Surrogate-model predictions

compound; space group; case; theory; remark; result
2H-WS₂; P6₃/mmc, #194; defect pair of W-site Zn and S-site Se; surrogate HSE06 hybrid DFT; shallow levels aren't counted; double acceptor level (−/2−) above E_v 0.72 eV
β-Si₃N₄; P6₃/m, #176; defect pair of a Na interstitial and Si-site Hf; ML-HSE06 hybrid DFT; shallow levels aren't counted; acceptor level (0/−) above E_v 4.28 eV
monoclinic ZrO₂; -; defect pair of Zr-site Mg and Zr-site In; ML-predicted HSE06 hybrid DFT; shallow levels aren't counted; double donor level (2+/+) above E_v 0.27 eV
bixbyite In₂O₃; -; defect pair of O-site Se and In-site Be; ML-estimated HSE06 hybrid DFT; shallow levels aren't counted; transition level (+/−) above E_v 1.98 eV
zinc blende InP; F4̄3m, #216; defect pair of In-site Sr and In-site B; ML-predicted HSE06 hybrid DFT; shallow levels aren't counted; transition level (+/−) above E_v 0.15 eV
monoclinic Ga₂O₃; -; defect pair of Ga-site Mo and Ga-site Be; estimated HSE06 hybrid DFT; shallow levels aren't counted; acceptor level (0/−) above E_v 3.6 eV
CuAu-I ordered InGaAs2; P-4m2; Cu on In's site next to Re on Ga's site, an ordered alloy; surrogate HSE06 hybrid DFT; shallow levels aren't counted; acceptor level (0/−) above E_v 0.56 eV
wurtzite ZnO; P6₃mc, #186; defect pair of a N interstitial and an O monovacancy; estimated HSE06 hybrid DFT; shallow levels aren't counted; double donor level (2+/+) above E_v 0.27 eV
monoclinic HfO₂; P2₁/c, #14; defect pair of a N interstitial and a Hf monovacancy; ML-predicted HSE06 hybrid DFT; shallow levels aren't counted; transition level (5−/7−) above E_v 4.33 eV
wurtzite AlN; P63mc; Al on N's site next to interstitial Be; surrogate HSE06 hybrid DFT; shallow levels aren't counted; transition level (0/2−) above E_v 5.17 eV
4H-SiC; -; defect pair of Si-site Sn and C-site B; surrogate HSE06 hybrid DFT; shallow levels aren't counted; donor level (+/0) above E_v 0.27 eV
wurtzite GaN; P6₃mc, #186; defect pair of Ga-site Sn and Ga-site Mo; surrogate HSE06 hybrid DFT; shallow levels aren't counted; donor level (+/0) above E_v 3.13 eV
low quartz (SiO₂); -; defect pair of an O self-interstitial and a C interstitial; estimated HSE06 hybrid DFT; shallow levels aren't counted; double acceptor level (−/2−) above E_v 6.48 eV
2H-WSe₂; -; defect pair of W-site Mn and W-site Li; estimated HSE06 hybrid DFT; shallow levels aren't counted; double acceptor level (−/2−) above E_v 0.78 eV
cubic GaAs; -; defect pair of a Ga-on-As antisite defect and As-site F; ML-predicted HSE06 hybrid DFT; shallow levels aren't counted; double donor level (2+/+) above E_v 0.03 eV
periclase (MgO); -; defect pair of an O self-interstitial and O-site Cl; surrogate HSE06 hybrid DFT; shallow levels aren't counted; transition level (3+/+) above E_v 0.26 eV
diamond cubic Si; -; defect pair of a Cl interstitial and substitutional Sc; ML-HSE06 hybrid DFT; shallow levels aren't counted; donor level (+/0) above E_v 0.12 eV
Si2N2O; Cmc21; N on O's site next to Se on O's site; estimated HSE06 hybrid DFT; shallow levels aren't counted; acceptor level (0/−) above E_v 2.28 eV
InGaZnO₄; P2/m, #10; defect pair of In-site Mg and In-site Al, ordered arrangement of the alloy atoms; ML-HSE06 hybrid DFT; shallow levels aren't counted; donor level (+/0) above E_v 0.19 eV
alpha-Al₂O₃; -; defect pair of Al-site Sn and O-site Si; ML-HSE06 hybrid DFT; shallow levels aren't counted; transition level (7+/5+) above E_v 0.73 eV
zinc blende ZnSe; F4̄3m, #216; defect pair of a Se monovacancy and Se-site C; ML-estimated HSE06 hybrid DFT; shallow levels aren't counted; donor level (+/0) above E_v 0.48 eV
wurtzite BeO; -; defect pair of a Fe interstitial and Be-site Li; estimated HSE06 hybrid DFT; shallow levels aren't counted; double donor level (2+/+) above E_v 2.27 eV
HfZrO₄; Pc, #7; defect pair of Zr-site W and Zr-site K, ordered arrangement of the alloy atoms; surrogate HSE06 hybrid DFT; shallow levels aren't counted; double donor level (2+/+) above E_v 0.77 eV
A-type La₂O₃; -; defect pair of a La self-interstitial and La-site Nb; surrogate HSE06 hybrid DFT; shallow levels aren't counted; donor level (+/0) above E_v 4.68 eV